Surrogate-model predictions for real and hypothetical materials (not first-principles results)

Crystal	Symmetry	Case	Functional	Remark	Result
orthorhombic Mg3Ca3Si2C	Pnma, no. 62	-	ML-HSE06 with spin-orbit coupling where it matters, averaged at 300 K, over all directions	-	mean hole mass in HSE06 0.263 mₑ
amorphous Sb oxynitride with 12% N	-	-	an ML model of a learned potential	-	density 4.93 g/cm³
triclinic C24H20Ag2O12	P-1, no. 2	-	ML-r2SCAN+rVV10	-	formation energy -0.40 eV/atom
tetragonal CuAlPd2	P4/nmm, no. 129	(1 0 1) slab	an ML model of the study of adsorption in HSE06+D4 (starting from r2SCAN+rVV10's structures)	-	adsorption energy of CO by HSE06+D4 -1.25 eV
Mg0.91Ta0.09O1.135 glass	-	-	an ML model of a learned potential	-	density 3.80 g/cm³
Ge0.26As0.08Se0.59S0.07 glass	-	-	ML-r2SCAN+rVV10	a learned potential made the glass	density 4.03 g/cm³
Zr30In5CSb18	P-31m	(0001) surface	ML-r2SCAN meta-GGA	-	surface energy 1.25 J/m2
Pb10Sn3O26	P2/c	(010) surface	ML-r2SCAN meta-GGA	-	ionization energy 7.49 eV
Si0.55La0.38Mg0.07O1.74 glass	-	-	an ML model of a learned potential	-	density 4.08 g/cm³
Rb2Ce2Co2Bi4Pd	P2	-	ML-HSE06 hybrid DFT	-	predicted band gap 0.17 eV
Co0.75La0.15Hf0.07Cr0.03 glass	-	-	ML-r2SCAN meta-GGA	a learned potential made the glass	formation energy 0.05 eV/atom
triclinic MnBaP2O7	P-1, no. 2	-	ML-r2SCAN+U	without LO-TO splitting	highest zone-center phonon frequency 1190 cm-1
orthorhombic Fe4Lu3Ge4	Immm, no. 71	(1 0 0) slab	ML-r2SCAN meta-GGA	-	surface energy 1.67 J/m2
orthorhombic Sn2MgK2S6	Pna21, no. 33	-	ML-r2SCAN+rVV10	-	formation energy -1.06 eV/atom
monolayer MoSSe (S side down) supported on MoSi2(110)	-	-	ML-r2SCAN+rVV10 with HSE06 band edges	this method failed a lab check	electron barrier 0.38 eV
Ga0.04Ge0.05Si0.03Te0.88 glass	-	-	ML-r2SCAN+D3	a learned potential made the glass	predicted gap without tail states 0.90 eV
triclinic Ti5Ca12GeO24	P-1, no. 2	-	ML-r2SCAN meta-GGA	-	formation energy -3.28 eV/atom
trigonal ZrMgBr6	P-31c, no. 163	-	ML-r2SCAN+rVV10	-	bulk modulus 15.3 GPa
cubic Tm6Y2CP6	Fm-3m, no. 225	-	ML-r2SCAN meta-GGA	-	formation energy -1.57 eV/atom
Mg3Sb2(0001) (P-3m1)/K2SiF6(111) (Fm-3m)	-	-	ML-r2SCAN+rVV10 with HSE06 band edges	-	valence offset (film less substrate) 7.04 eV
InP0.9375Sb0.0625/Zn0.6875Cd0.3125Se0.8125Te0.1875 on GaSb(001)	-	-	ML-HSE06 + spin-orbit coupling	this method failed a lab check	hole barrier from the first layer into the second 0.27 eV
LaNi2Si2	I4/mmm	-	ML-r2SCAN meta-GGA	-	plasma frequency 4.77 eV
tetragonal silver indium disulfide	I-42d, no. 122	F_S defect	ML-r2SCAN with HSE06 band edges	further charges may be stable	transition level above valence band (0/-1) 1.42 eV
tetragonal ReZrSr2O6	I4/m, no. 87	-	ML-HSE06 hybrid DFT	-	predicted band gap 1.82 eV
orthorhombic Sc10Mg5Se8S12	Pna21, no. 33	-	ML-r2SCAN, quasi-harmonic to first order	-	mean linear thermal expansion at 300 K by r2SCAN 10.2 10⁻⁶/K
Zr3V/a-SiO2 interface	-	-	ML-r2SCAN meta-GGA	a learned potential made the glass	unrelaxed work of separation 3.16 J/m²
junction between KTaxSb1−xO3 (x = 0.5) and SrxPb1−xTiO3 (x = 0.5) grown on SrTiO3(001)	-	-	an ML model of a dielectric-dependent hybrid + spin-orbit coupling	this method failed a lab check	electron barrier from the first layer into the second -1.24 eV
rhombohedral SnCd3Cu9Sb3Te13	R3c, no. 161	-	ML-r2SCAN meta-GGA	-	mean lattice thermal conductivity with one isotope of each element at 300 K by the Boltzmann equation in r2SCAN 0.80 W/(m K)
Si0.45K0.3Zr0.25O1.55 glass	-	-	ML-r2SCAN with HSE06's shift	a learned potential made the glass; this method failed a lab check	predicted Tauc gap 5.71 eV
LiCl(100) (Fm-3m)/InGaZnO4(11-20) (R3m)	-	-	ML-r2SCAN+rVV10 with HSE06 band edges	-	valence offset (film less substrate) -0.56 eV
Na2MgRuH6	Fm-3m	-	ML-r2SCAN meta-GGA	-	hole mass 9.9 m_e
orthorhombic Cu4BeSiGe2S8	Pmn21, no. 31	neutral V_Ge defect, under germanium-rich conditions	ML-r2SCAN meta-GGA	-	formation energy 1.62 eV